Crystal  Theory  Remark  Predicted optical band gap (Tauc) [eV]
glassy Ge11Sb43Se29Si17  ML-r2SCAN with HSE06's shift  a learned potential made the glass; this method failed a lab check  0.51
glassy W0.5Zr0.2Ga0.16In0.14O2.35  ML-r2SCAN with HSE06's shift  a learned potential made the glass; this method failed a lab check  4.18
glassy S17Sb67Si6Te10  ML-r2SCAN with HSE06's shift  a learned potential made the glass; this method failed a lab check  0.32
glassy Zr0.71Hf0.16Si0.13O2  ML-r2SCAN with HSE06's shift  a learned potential made the glass; this method failed a lab check  5.22
glassy Ga0.9Ta0.1O1.6  ML-r2SCAN with HSE06's shift  a learned potential made the glass; this method failed a lab check  3.89
glassy Zn0.41Zr0.33W0.26O1.85  ML-r2SCAN with HSE06's shift  a learned potential made the glass; this method failed a lab check  4.19
amorphous Fe87Ca13 oxynitride with 59% N  ML-r2SCAN with HSE06's shift  a learned potential made the glass; this method failed a lab check  2.82
glassy AlScOxNy (Al:Sc = 75:25, O:N = 27:73)  ML-r2SCAN with HSE06's shift  a learned potential made the glass; this method failed a lab check  3.88
amorphous Y56Si44 oxynitride with 44% N  ML-r2SCAN with HSE06's shift  a learned potential made the glass; this method failed a lab check  4.12
glassy Ge53Pb47  ML-r2SCAN with HSE06's shift  a learned potential made the glass; this method failed a lab check  0.63
glassy Hf0.55Ti0.29Si0.16O2  ML-r2SCAN with HSE06's shift  a learned potential made the glass; this method failed a lab check  4.35
glassy Sb3Se12Te85  ML-r2SCAN with HSE06's shift  a learned potential made the glass; this method failed a lab check  0.49
glassy Bi0.5Al0.32Y0.18O1.5  ML-r2SCAN with HSE06's shift  a learned potential made the glass; this method failed a lab check  3.49
glassy Te0.5Se0.4Ge0.1  ML-r2SCAN with HSE06's shift  a learned potential made the glass; this method failed a lab check  0.83
glassy Ge41Se27Te32  ML-r2SCAN with HSE06's shift  a learned potential made the glass; this method failed a lab check  0.65
amorphous Zr38Y34B28 oxide  ML-r2SCAN with HSE06's shift  a learned potential made the glass; this method failed a lab check  5.39
glassy Ti0.38Si0.35Sc0.27O1.865  ML-r2SCAN with HSE06's shift  a learned potential made the glass; this method failed a lab check  4.46
glassy Si0.65B0.29P0.06O1.885  ML-r2SCAN with HSE06's shift  a learned potential made the glass; this method failed a lab check  8.15
amorphous Hf39Si36Al25 oxynitride with 13% N  ML-r2SCAN with HSE06's shift  a learned potential made the glass; this method failed a lab check  4.87
glassy As61Ge17Te22  ML-r2SCAN with HSE06's shift  a learned potential made the glass; this method failed a lab check  0.64
amorphous Sn53Mg25Hf22 oxide  ML-r2SCAN with HSE06's shift  a learned potential made the glass; this method failed a lab check  3.32
glassy Zn0.45Hf0.37W0.18O1.73  ML-r2SCAN with HSE06's shift  a learned potential made the glass; this method failed a lab check  4.12
glassy Ta0.59Al0.29Te0.06La0.06O2.12  ML-r2SCAN with HSE06's shift  a learned potential made the glass; this method failed a lab check  4.71
amorphous Ti86Zr14 oxynitride with 18% N  ML-r2SCAN with HSE06's shift  a learned potential made the glass; this method failed a lab check  3.37
glassy Hf0.87P0.1La0.03O2.035  ML-r2SCAN with HSE06's shift  a learned potential made the glass; this method failed a lab check  5.59
glassy Ge26S64Te10  ML-r2SCAN with HSE06's shift  a learned potential made the glass; this method failed a lab check  1.89
amorphous In65Ta27W8 oxide  ML-r2SCAN with HSE06's shift  a learned potential made the glass; this method failed a lab check  3.65
amorphous Si71Y29 oxynitride with 31% N  ML-r2SCAN with HSE06's shift  a learned potential made the glass; this method failed a lab check  4.99
glassy SiCaAlOxNy (Si:Ca:Al = 75:17:8, O:N = 82:18)  ML-r2SCAN with HSE06's shift  a learned potential made the glass; this method failed a lab check  5.86
glassy Nb0.6Hf0.2Ba0.14Zr0.06O2.16  ML-r2SCAN with HSE06's shift  a learned potential made the glass; this method failed a lab check  4.38
amorphous Si26As22Sb6Se46  ML-r2SCAN with HSE06's shift  a learned potential made the glass; this method failed a lab check  1.71
glassy W0.64Si0.36O2.64  ML-r2SCAN with HSE06's shift  a learned potential made the glass; this method failed a lab check  4.18